Estimates, from a fitted model

For each compound: ML-estimated Debye temperature [K]; ML-estimated modulus of rigidity [GPa]
VNdH$_{5}$NCl$_{2}$O$_{8}$: 288 13.4
Sr3Be2Sn3Li2O12: 455 59
ZnGeSb$_{2}$ (I$\bar{4}$2d): 259 28.5
SrSe$_{2}$P$_{4}$: 247 18.5
KCdP: 259 21.9
Ni$_{7}$Co$_{3}$B$_{8}$: 607 117
Tm$_{0.8}$Tb$_{0.2}$: 184 27.6
NdIr$_{2}$B$_{2}$: 274 59